Estimated by a model fitted to DFT

4H-silicon carbide, Ga–N defect pair (Ga_Si–N_i) by ML-estimated HSE06 => binding energy (positive if they attract) (Ga_Si(-1) + N_i(0) → Ga_Si–N_i(-1)) 0.07 eV